Source of all values: a machine-learned model estimating the named method's output, not calculations or measurements. Some random noise has been added.

For a system consisting of the nearest-neighbour configuration of Zn at a site normally held by Ge and the Sc-on-Ge substitution in SiGe, the ML-estimated HSE06 pair binding strength (energy by which the neutral pair lies below its separate neutral constituents) is about 0.6 eV.
ML-estimated HSE06 attachment energy (one extra neutral interstitial joining a neutral cluster, positive if bound) for the complex formed when Zn at an interstitial site joins a vacancy with four N on neighbouring lattice sites in Si: 1.6 eV.
Applied to the defect in germanium made by adding an interstitial H atom to a vacant site bordered by one Si in substitutional positions, ML-estimated HSE06 gives the interstitial binding energy (relative to the existing neutral cluster and a distant neutral interstitial, positive if bound) as about 2.5 eV.
Our ML-estimated HSE06 estimate of the pair binding energy (energy of the isolated neutral defects minus that of the neutral pair) for S occupying one Ge site and the Ru interstitial on neighbouring sites in germanium is 1.28 eV.
In this work, the binding energy (drop in energy from two distant neutral defects to one neutral pair) for the nearest-neighbour configuration of Ba substituting for Ge and substitutional P on the Ge site in SiGe at the ML-estimated HSE06 level is 1.71 eV.
The pair binding energy (energy of the isolated neutral defects minus that of the neutral pair) that ML-estimated HSE06 assigns to SiGe containing S occupying one Ge site and Cu at an interstitial site as nearest neighbours is 1.0 eV.
Turning to the 1NN complex of Y on a host lattice site with substitutional Mn on the Ge site in Ge (Fd-3m), the ML-estimated HSE06 neutral binding energy (referenced to the two isolated neutral defects, positive if pairing is favoured) amounts to about 1.8 eV.
For the Be4V cluster in Ge (Fd-3m) with a single Hf interstitial attached, the capture energy (drop in energy on adding one neutral interstitial to the neutral cluster) at the ML-estimated HSE06 level of theory is about 1.2 eV.
Here the defect-defect binding energy for a single N atom replacing Si with Te at a site normally held by Si as its nearest neighbour in silicon (remark: all defects neutral) is given by ML-estimated HSE06 as about 2.9 eV.
ML-estimated HSE06 | the O interstitial added to the dopant-decorated vacancy GaV in germanium | neutral-interstitial binding energy | about 1.9 eV
